1. Sr2ZnBiP (P21/m): ML-r2SCAN and r2SCAN+rVV10 static ε_r 17.6
2. Np2AlFeO8 (No. 2): ML-r2SCAN, with HSE06's ε∞ static ε_r 19.7
3. Ni2MoO5 (Cc): ML-r2SCAN+U, with PBEsol+U's ε∞ static ε_r 18.3
4. Zn3HgTi4O12 (No. 94): ML-r2SCANh static ε_r 44.8